Machine-learned estimates follow: all values approximate what the named method would give, and none is a calculation or measurement. Some random noise has been added.

The estimated HSE06 result for the pair binding energy for neutral defects (energy cost of separating the pair) of the vacancy-molybdenum pair (VY–MoY) in cubic yttria is 3.54 eV.
Here the binding energy (positive if bound) for neutral pair from neutral constituents for the Va_Se-O_Se associate in ZnSe is given by estimated HSE06 as 0.03 eV.
Within the estimated HSE06 approximation, the pairing energy (energy cost of separating the pair) for neutral pair from neutral constituents for Fe in an interstitial position adjacent to Pd in an interstitial position (Feᵢ–Pdᵢ) in HfZrO₄ (#7, ordered alloy phase) takes the value 1.1 eV.
As for the 1NN complex of the As_Mo substitutional defect with a single Ti adatom in ML MoTe2, the binding energy (separated minus paired, all defects neutral) with estimated HSE06 comes out at 2.9 eV.
For the binding energy (positive if they attract) (between neutral defects) for Bi on Te's site next to interstitial Li in ZnTe (F-43m), the estimated HSE06 value is 2.43 eV.
We consider Zn at an interstitial site next to a substitutional Si impurity at the La site in rhombohedral lanthanum aluminate, for which the estimated HSE06 binding energy of the complex for neutral defects (energy cost of separating the pair) is about 5.2 eV.
The short answer is that the estimated HSE06 association energy (positive = bound) for neutral defects for Li on Al's site next to P on O's site in α-Al2O3 (R-3c) is 3.1 eV.
The value we adopt for the estimated HSE06 binding energy (neutral defects, energy cost of separating the pair) of a vacancy–Au defect pair (V_{Ti}–Auᵢ) in rutile (TiO₂) is 5.6 eV.
In this work, the pair binding energy (positive means attraction) for neutral defects for interstitial B next to interstitial Ru in zinc-blende GaAs (F-43m) at the estimated HSE06 level is 2.5 eV.
Within the estimated HSE06 approximation, the pair binding energy (neutral defects, energy released on pairing) for the Bi-Li pair (Bi_O–Li_i) in bixbyite In2O3 takes the value 0.8 eV.
Using estimated HSE06, we find that the binding energy (positive if they attract) (between neutral defects) for copper in an interstitial position paired with substitutional selenium on the oxygen site in bixbyite In2O3 is about 0.0 eV.
Going by estimated HSE06, the binding energy (positive if they attract) (between neutral defects) for palladium at the tin position neighboring tungsten at the tin position in cassiterite (tin(IV) oxide) should be 0.8 eV.
